According to ML-r2SCAN+rVV10 with HSE06 band edges, Au(111) (Fm-3m) on top of BP(100) (F-43m) (remark: this method failed a lab check) has an n-type Schottky barrier of 1.27 eV.
At the ML-r2SCAN+rVV10 with HSE06 band edges level, In(001) (I4/mmm) on top of SrGeO3(10-1) (C2/c) (remark: this method failed a lab check) shows an n-type Schottky barrier of 0.80 eV.
According to ML-r2SCAN+rVV10 with HSE06 band edges, NbAu2(10-10) (P6/mmm) on top of Sr2TiO4(001) (I4/mmm) (remark: this method failed a lab check) has an n-type Schottky barrier of -0.09 eV.
At the ML-r2SCAN+rVV10 with HSE06 band edges level, Sr(10-11) (P6_3/mmc) on top of YPtSb(110) (F-43m) (remark: this method failed a lab check) shows an n-type Schottky barrier of 0.72 eV.
At the ML-r2SCAN+rVV10 with HSE06 band edges level, Ni3P(110) (I-4) on top of AgInO2(11-20) (R-3m) (remark: this method failed a lab check) shows an n-type Schottky barrier of 0.15 eV.
At the ML-r2SCAN+rVV10 with HSE06 band edges level, ThTe(110) (Pm-3m) on top of CaF2(111) (Fm-3m) (remark: this method failed a lab check) shows an n-type Schottky barrier of 1.56 eV.
At the ML-r2SCAN+rVV10 with HSE06 band edges level, P63/mmc Mg(0001) on P63/mmc CuScO2(11-20) (remark: this method failed a lab check) shows an n-type Schottky barrier of 1.24 eV.
According to ML-r2SCAN+rVV10 with HSE06 band edges, PdCoO2(01-15) (R-3m) on top of MgF2(110) (P4_2/mnm) (remark: this method failed a lab check) has an n-type Schottky barrier of 3.30 eV.
According to ML-r2SCAN+rVV10 with HSE06 band edges, PtTe2(0001) (P-3m1) on top of Ar(111) (Fm-3m) (remark: this method failed a lab check) has an n-type Schottky barrier of 3.88 eV.
At the ML-r2SCAN+rVV10 with HSE06 band edges level, I4/mmm TiAl3(101) on Pm-3m NdInO3(100) (remark: this method failed a lab check; 4f levels left out) shows an n-type Schottky barrier of 0.08 eV.
At the ML-r2SCAN+rVV10 with HSE06 band edges level, PtSe2(0001) (P-3m1) on top of BP(110) (F-43m) (remark: this method failed a lab check) shows an n-type Schottky barrier of 1.03 eV.
At the ML-r2SCAN+rVV10 with HSE06 band edges level, NbRu(111) (P4/mmm) on top of GeSe(100) (Pnma) (remark: this method failed a lab check) shows an n-type Schottky barrier of 0.44 eV.
According to ML-r2SCAN+rVV10 with HSE06 band edges, Co2FeGa(100) (Fm-3m) on top of SrGa4O7(100) (C2/c) (remark: this method failed a lab check) has an n-type Schottky barrier of 1.17 eV.
According to ML-r2SCAN+rVV10 with HSE06 band edges, Ru(0001) (P6_3/mmc) on top of RbO(011) (Immm) (remark: this method failed a lab check) has an n-type Schottky barrier of 2.70 eV.
According to ML-r2SCAN+rVV10 with HSE06 band edges, Fm-3m Al(100) on F-43m TbNiSb(110) (remark: this method failed a lab check; 4f levels left out) has an n-type Schottky barrier of 0.08 eV.
According to ML-r2SCAN+rVV10 with HSE06 band edges, Al(111) (Fm-3m) on top of AgI(110) (F-43m) (remark: this method failed a lab check) has an n-type Schottky barrier of 1.03 eV.